A fitted model's guesses for real and hypothetical materials (not calculations):

Q: What does an ML model of a dielectric-dependent hybrid + SOC give for BiScO$_{3}$/YIn$_{0.5}$Sc$_{0.5}$O$_{3}$, strained to K$_{0.5}$Ag$_{0.5}$TaO$_{3}$ (001) (remark: this method failed a lab check)?
A: The conduction band offset of the second layer with respect to the first layer is 2.0 eV.

Q: What does ML-r2SCAN meta-GGA give for orthorhombic GaZnON (space group No. 29)?
A: The high-frequency dielectric constant ε$_{∞}$ is 4.8.

Task: estimate the ML-r2SCAN meta-GGA result for amorphous TaAlO$_{x}$ (Ta:Al = 74:26) (remark: a learned potential made the glass).
Answer: formation energy -2.9 eV atom⁻¹

Q: What does ML-r2SCAN meta-GGA give for LaIr$_{2}$ on Ge(110)?
A: The interface energy is 0.1 J/m².

Q: What does ML-r2SCAN+rVV10 give for orthorhombic Li$_{2}$NaBO$_{3}$ (space group No. 59)?
A: The electron effective mass m* is 0.6 m_e.

Task: estimate the ML-r2SCAN with HSE06 band edges result for Nd substituting for Mg in Sc$_{2}$MgS$_{4}$ thiospinel (remark: further charges may be stable; 4f levels left out).
Answer: (1+/0) charge transition level above the VBM 2.6 eV

Task: estimate the ML-r2SCAN meta-GGA result for Na2IN2O5F (space group C2/c).
Answer: hole effective mass m$_{h}$* 11 m_e

Q: What does ML-r2SCAN meta-GGA give for the (100) surface of triclinic ordered Hf$_{0.125}$Ti$_{0.875}$O$_{2}$ (space group No. 1)?
A: The surface energy σ is 1.1 J/m².